copper magnesium tin sulfide [P4̄2m] by ML-r2SCAN → hole mass 1.0 m_e
K₂U₂Tl₄Rh₄S₁₃ [P321] by ML-r²SCAN, averaged at 300 K, over all directions → mean hole mass 5 mₑ
K₂TlScBr₆ [Fm3̄m] by ML-r2SCAN → hole mass 0.9 m_e
HoH₂I [R3̄m], carriers: both by ML-HSE06 with spin-orbit coupling where it matters, averaged at 300 K → mean hole mass in HSE06 0.25 mₑ
Na3H3W6S2O25 [P-1] by ML-r2SCAN → hole mass 7 m_e
Mg₃MnFe₉NO₂₀ [C2] by ML-r²SCAN+U → hole mass 4 m_e
Te₂AsPSe₂ [P2/c] by ML-r²SCAN+rVV10 → hole mass 0.6 m_e
(NH₄)₂H₂V₂O₆ [Pccn] by ML-r²SCAN+rVV10 → hole mass 10 m_e
MgMn₄Ga₆Cu₃O₂₀ [P4̄2m] by ML-r²SCAN+U → hole mass 4 m_e
CsS2VBr8 [P-3] by ML-r²SCAN+U+rVV10 → hole mass 4 m_e
LiHfI4 [P2/m] by ML-r²SCAN+U+rVV10 → hole mass 1.9 m_e
SrBrCl [Pnma] by ML-r²SCAN+rVV10 → hole mass 2.1 m_e